A fitted model's guesses for materials that may not exist (not simulated directly):

Calculations on PtS2O6 (P42/mnm, tetragonal) with ML-HSE06 hybrid DFT yield an estimated band gap of 2.5 eV.
With ML-HSE06 hybrid DFT, we obtain for Rb2AsOF5 (I4mm, tetragonal) an estimated band gap of 5.5 eV.
Calculations on Ru3LaSr2O9 (C2/c, monoclinic) with ML-HSE06 hybrid DFT yield an estimated band gap of 0.1 eV.
Calculations on Pd4Cr2AlSe2 (Fmmm, orthorhombic) with ML-HSE06 hybrid DFT yield an estimated band gap of 0.0 eV.
With ML-DD-r²SCANH with spin-orbit coupling, we obtain for Ti8Li8AsO19 (C2, monoclinic) an estimated band gap of 2.3 eV.
Calculations on HfMgGe3O9 (R-3, rhombohedral) with ML-GW (G₀W₀@HSE06) yield an estimated band gap of 6.7 eV.
With ML-HSE06 hybrid DFT, we obtain for Ag5CuBr8 (P4/mmm) an estimated band gap of 0.0 eV.
Calculations on SnBrCl (Pnma, orthorhombic) with ML-HSE06 hybrid DFT yield an estimated band gap of 3.5 eV.
Calculations on Ca3La5GdTi3O18 (P4/nmm) with ML-DD-r²SCANH with spin-orbit coupling yield an estimated band gap of 5.1 eV.
With ML-HSE06 hybrid DFT, we obtain for CaLaSn2O3Ga3 (Pmc21, orthorhombic) an estimated band gap of 0.1 eV.
Calculations on InNaRb2Cl6 (Fm-3m, cubic) with ML-HSE06 hybrid DFT yield an estimated band gap of 4.7 eV.
With ML-HSE06 hybrid DFT, we obtain for Bi2Cd3O6 (I4/mmm, tetragonal) an estimated band gap of 1.4 eV.
Calculations on C13H7Br2FO2 (P21) with ML-HSE06 hybrid DFT yield an estimated band gap of 3.6 eV.
With ML-DD-r²SCANH with spin-orbit coupling, we obtain for Ba3SeO6 (C2/m, monoclinic) an estimated band gap of 5.7 eV.
With ML-HSE06 hybrid DFT, we obtain for InAgFr2Br6 (Fm-3m, cubic) an estimated band gap of 1.3 eV.
Calculations on BiCa2Br (P63/mmc, hexagonal) with ML-HSE06 hybrid DFT yield an estimated band gap of 1.3 eV.
With ML-HSE06 hybrid DFT, we obtain for KN3O4 (C2) an estimated band gap of 4.0 eV.
With ML-HSE06 hybrid DFT, we obtain for Li5O12 (P2/m, monoclinic) an estimated band gap of 0.7 eV.
With ML-HSE06 hybrid DFT, we obtain for PuYNa2S4 (P2/m, monoclinic) an estimated band gap of 2.2 eV.
With ML-HSE06 hybrid DFT, we obtain for HgNbAlGeAs4 (Pc) an estimated band gap of 0.1 eV.
With ML-HSE06 hybrid DFT, we obtain for Mg3(BO3)(OH)3 (P63/m) an estimated band gap of 6.1 eV.
With ML-HSE06 hybrid DFT, we obtain for LiEuSSe4 (Ama2) an estimated band gap of 0.0 eV.
With ML-HSE06 hybrid DFT, we obtain for GaIn2BiS6 (C2/c, monoclinic) an estimated band gap of 2.4 eV.
Calculations on FeBaO2Br (Cmcm, orthorhombic) with ML-HSE06 hybrid DFT yield an estimated band gap of 4.0 eV.